Machine-learning estimates, not calculations

[surrogate HSE06] monoclinic Ga2O3, vacant gallium site beside carbon on the gallium site: binding energy (positive if they attract) (C_Ga(+1) + v_Ga(-2) → C_Ga–v_Ga(-1)) = 1.77 eV